WO₃(001) (monoclinic tungsten trioxide structure) with an Os(0001) overlayer was studied in ML-r2SCAN+rVV10 with HSE06 band edges, where its n-type SBH equals 0.26 eV.